Machine-learning estimates for known or invented materials (not first-principles results)

| Compound | Space group | System | Method | Remark | Result |
|---|---|---|---|---|---|
| amorphous Si95Y5 oxide | - | - | ML-r2SCAN meta-GGA | a learned potential made the glass | ΔE_form -2.95 eV atom⁻¹ |
| glassy Si0.07Sb0.3Te0.12S0.51 | - | - | an ML model of a learned potential | - | ρ_mass 3.97 g/cm³ |
| YbPuO4 | R-3m | - | ML-r2SCAN+U and HSE06 | - | static ε_r 19.0 |
| amorphous Sb40Ge17As10Te27Se6 | - | - | ML-r2SCAN+D3 | a learned potential made the glass | ΔE_form 0.03 eV atom⁻¹ |
| Zr5TaB3C3 | P3 | - | ML-r2SCAN, quasi-harmonic to first order | - | mean linear thermal expansion coefficient at room temperature from r2SCAN 5.5 ppm/°C |
| Tl8I3Cl3F2 | Immm | - | ML-HSE06 hybrid DFT | - | estimated energy gap 2.70 eV |
| KMo2O5 | P-1 | neutral K vacancy, μ_K at the K-rich limit | ML-r2SCAN meta-GGA | - | ΔE_f 2.56 eV |
| La2CuAlS5 | Cmc2_1 | substitutional Li on the Al site | ML-r2SCAN with HSE06 band edges | further charges may be stable | trap level E_t − E_v (0/−1) 0.15 eV |